Rough figures, taken from calculations and perturbed at random.

Next is a nearest-neighbor W_Mo–Se_S pair in molybdenite (molybdenum(IV) sulfide) (P6_3/mmc), where approximate DFT-r2SCAN puts the E_rel (lowest found at r = 4.61 Å, q = 0, zero at the nearest pair) at 0.1 eV.
The entry for P in a void of the film (site 2, with 3 Zr and 3 Si as neighbours) at a contact of amorphous Zr0.50Si0.50 on Si, sample 2 records the approximate HSE06 (VASP, unrelaxed) energy change on segregation from the bulk as 0.0 eV.
Within approximate r2SCAN+rVV10 with HSE06 band edges, the conduction band offset (YOBr relative to MoSi2N4) for a bilayer with YOBr on top of MoSi2N4 comes to about 1.68 eV.
We report the approximate HSE06 with spin–orbit coupling shift in the Schottky barrier for electrons for In substituting for Si in atomic plane 3 of the interface between amorphous Ti0.50(Si,Ge)0.50 and Si0.5Ge0.5 (site 2, coordinated by 2 Ge and 2 Si, sample 9) as 0.43 eV.
Approximate DFT-r2SCAN | C substituting for Ge or Si at the Ge/Si(110) heterointerface (2D concentration of 0.8×10¹⁴ atoms per cm²) | E_seg (from bulk Ge) | -0.32 eV
The entry for a nearest-neighbor V_Te–Al_Zn pair in zinc telluride (remark: the host may rearrange around Al_Zn–v_Te(0); Al_Zn–v_Te can rearrange into a lower defect; v_Te can rearrange into a lower defect) records the approximate DFT-HSE06 E_bind for neutral defects (positive if bound) as about 1.19 eV.
Our approximate r2SCAN (VASP, relaxed) estimate of the energy change on segregation from the bulk for substitutional C on Si site 1 (3 Ti, 2 Ge and 1 Si neighbors) in plane 1 of the amorphous Ti0.50(Si,Ge)0.50/Si0.5Ge0.5 interface (sample 2) is about -0.66 eV.
In approximate DFT-HSE06, the E_seg (from bulk Si) associated with Li as an interstitial at the interface of GaP on Si(001) (1.69×10¹⁴ per cm²) is 0.02 eV.
